ML-r²SCAN+rVV10 predicts that orthorhombic SrSiAuS3 [No. 63] has a conduction-band effective mass of 0.51 mₑ.